Estimates, from a fitted model

ML-estimated thermal conductivity [W/(m K)]
NdNb3O9 (P21/m): 1.7
DyInSb2: 14
Sn6TeBr3: 0.8
BeAl1.98Cr0.02Se4 (Pnma): 4.4
Cu3AsTe4: 7.4
KGaTe2: 1.3
Ag2CrNaO3: 1.4
Cd0.84Be0.16Te: 1.6
tetragonal Rb2ZnSnSe4 (I-4): 0.8
Y2CuSe4O12: 2.1
MgGa2GeSe6: 1.2
MgSnP2: 7.8
La0.52Y0.48TaO2N: 10
Cs2SnI4F2: 0.45
BaMgSe2O8: 2.4
PrCuTeO: 2.2